# Output of a DFT surrogate for real and hypothetical materials (not simulated directly)

| compound | space group | case | theory | remark | result |
|---|---|---|---|---|---|
| Ge2La3O14SbSr3 | #143 | one lanthanum and one germanium atom with their lattice sites swapped, charge: 0 | ML-r2SCAN | - | energy to exchange two nearby atoms 3.6 eV |
| cubic FeCo(110)/cubic Si(100) | - | - | ML-r²SCAN+rVV10 with HSE06 band edges | this method failed a lab check | electron barrier 0.6 eV |
| BGeO5P | #13 | - | ML-r²SCAN+rVV10 | without LO-TO splitting | highest zone-center phonon 1350 cm-1 |
| Mg4O9Ta2 | #165 | - | ML-QSGW | - | predicted band gap 8.3 eV |
| S3Sc2 | #12 | lithium at an interstitial site (Li(i)) | ML-r²SCAN with HSE06 band edges | further charges may be stable | transition level above valence band (+1/0) 1.9 eV |
| F6IrK3 | #14 | - | ML-r2SCAN | - | predicted band gap 3.1 eV |
| Ca2Mg | I4/mmm | - | ML-r2SCAN | - | plasma frequency 4.8 eV |
| AgRbS2 (100) | #14 | - | ML-r²SCAN+rVV10 | - | ionization potential 3.8 eV |
| KBiO(SO4) | P-1 | (010) surface, from the bulk band edges | ML-r2SCAN | - | ionization potential 6.5 eV |
| crystalline Ir3Au on amorphous Al2O3 with 7 O/nm² between them | - | - | ML-r2SCAN | a learned potential made the glass; this method failed a lab check | effective work function 6.5 eV |
| Ba2O8TeW | #82 | - | ML-r2SCAN | - | electronic permittivity by r2SCAN 3.3 |
| Mg4RbSb3 (114) | #123 | - | ML-RPBE | - | adsorption energy of CO by RPBE -0.2 eV |